Machine-learning estimates, not calculations

monoclinic HfO₂ (P2₁/c), Beᵢ-Si_O complex; estimated HSE (remark: shallow levels aren't counted); transition level below conduction band (+2/0): 2.96 eV
alpha-quartz SiO2 (P3221), Al on Si's site next to Nb on Si's site; ML-estimated HSE; binding energy (positive if they attract) (between neutral defects): 4.39 eV